Estimated by a model fitted to DFT

formula & symmetry & system & method & remark & result \\
\hline
wurtzite GaN & - & C_Ga-Ti_Ga pair & surrogate HSE06 & - & binding energy (positive if they attract) (Fermi level at the valence band's top) -0.16 eV \\
α-quartz SiO2 & - & Zr in place of one Si atom beside As replacing an O atom & ML-predicted HSE06 & shallow levels aren't counted & +2/+1 level, VBM-referenced 1.64 eV \\
4H-SiC & - & nearest-neighbor pair of a Ti atom occupying a Si site and a Ti_Si substitution & ML-estimated HSE06 & shallow levels aren't counted & transition level above valence band (0/-1) 2.85 eV \\
monoclinic HfO2 & P21/c & K_Hf-La_Hf pair & surrogate HSE06 & - & pair binding energy (K_Hf(+1) + La_Hf(-1) → K_Hf–La_Hf(0)) 0.63 eV \\
Al2O3 & R-3c & Sn on interstitial sites, q = +2, corundum & estimated r2SCAN & - & migration energy 2.47 eV \\
wurtzite AlN & P63mc & In on Al's site next to Sn on Al's site & ML-HSE06 & - & binding energy in the neutral charge state 0.03 eV \\
3C-GaP & - & Mg_Ga-Sr_Ga complex & ML-estimated HSE06 & - & neutral complex dissociation energy 0.53 eV \\
β-Ga2O3 & - & interstitial vanadium diffusion, 2+ charge state & ML-predicted DFT (r2SCAN) & - & migration barrier 0.95 eV \\
bixbyite Sc2O3 & - & magnesium at a scandium site next to substitutional titanium on the scandium sublattice & ML-HSE06 & - & binding energy (positive if they attract) (Mg_Sc(-1) + Ti_Sc(+1) → Mg_Sc–Ti_Sc(0)) 0.35 eV \\
zinc-blende CdTe & F-43m & 1NN complex of the Mn-on-Cd substitution with the Al_Cd substitutional defect & ML-estimated HSE06 & - & binding energy (positive if they attract) (between neutral defects) 0.62 eV \\
YOF & R-3m & Ru(i) [+1], rhombohedral & ML-r2SCAN & - & kinetic barrier to long-range diffusion 1.98 eV \\
diamond cubic Si & - & potassium interstitial beside a B_Si substitution & ML-predicted HSE06 & - & charge-neutral pair binding energy 1.49 eV \\
AlAs & - & +1 state of P on As moving with a neighbouring V_As, zinc-blende & estimated r2SCAN & - & hopping barrier for long-range diffusion 2.52 eV \\
rock-salt MgO & - & one N atom in place of a host O atom and Be occupying one Mg site side by side & ML-HSE06 & shallow levels aren't counted & +3/+1 level below the conduction band minimum 5.29 eV \\
ZrO2 & P42/nmc & Sc atom at an interstitial site in the +3 charge state, tetragonal & ML-predicted r2SCAN & - & migration barrier 2.38 eV \\
rutile SnO2 & P42/mnm & extra K atom between lattice sites immediately neighbouring the Fe_Sn substitutional defect & ML-HSE06 & - & binding energy (positive if they attract) (between neutral defects) 0.23 eV \\
diamond & - & B_C-N_i complex & ML-predicted HSE06 & - & energy released by the reaction B_C(-1) + N_i(+1) + h⁺ → B_C–N_i(+1) 2.15 eV \\
Hf0.5Zr0.5O2 in hafnia's polar orthorhombic form, with Hf and Zr in alternate (001) planes & - & single Ta atom replacing Hf next to the Fe_Zr substitutional defect & estimated HSE06 & shallow levels aren't counted & ε(-1/-2) − E_V 4.93 eV \\
2H-WSe2 & - & K_W-Cl_i complex & ML-predicted HSE06 & shallow levels aren't counted & ε(-2/-3) − E_V 1.34 eV \\